Note: every value here is a machine-learned estimate of the named method's result; none was calculated or measured. Some random noise has been added.

Here the segregation energy (dopant energy at the best interface site minus that inside the semiconductor) for an interstitial Li atom at an interface site in the amorphous Ga2O3/Ge(001) stack (remark: an idealized interface; a learned potential made the glass) is given by ML-r2SCAN as -3.20 eV.
For the dopant segregation energy for Sn on a host lattice site at the boundary between Ge(110) and a film of ZrGe2 (remark: an idealized interface), the ML-r2SCAN value is -0.2 eV.
Next is an interface between V (bcc) and Ge(001) containing N at an interstitial site (remark: an idealized interface), where ML-r2SCAN puts the interface segregation energy at about -3.4 eV.
In the case of an extra Al atom between lattice sites at the buried interface of amorphous Zr0.9Al0.1O1.95-covered Si(001) (remark: an idealized interface; a learned potential made the glass), the segregation energy (energy change on moving the dopant from inside the semiconductor to its most stable interface site) from ML-r2SCAN is about -1.71 eV.
The ML-r2SCAN value of the minimum segregation energy (interface minus semiconductor interior, at the most favourable site) for P occupying one Ge site at the buried interface of Ru2Si-covered Ge(111) (remark: an idealized interface) is -1.13 eV.
[ML-r2SCAN] The best-site segregation energy for Mg substituting for Si at the interface of Nb on SiGe(001) (remark: an idealized interface) is about -2.0 eV.
ML-r2SCAN predicts the segregation energy for In on a host lattice site where YSe (relaxed from COD 1538958) meets Si(001) (remark: an idealized interface) to be -0.98 eV.
What does ML-r2SCAN give for the solute segregation energy (energy with the dopant at its preferred interface site less that with it in the semiconductor) of Mo at an interstitial site in the interfacial region of Pd (fcc)/Ge(001) (remark: an idealized interface)? about -2.37 eV.
The ML-r2SCAN number for the interfacial segregation energy of an interstitial Hf atom at the interface that Ge(001) forms with amorphous La0.6Al0.4O1.5 (remark: an idealized interface; a learned potential made the glass) is about -6.1 eV.
In the ML-r2SCAN description of substitutional N in the interfacial region of Zr3Si2/Ge(111) (remark: an idealized interface), the interfacial dopant segregation energy is about -4.2 eV.
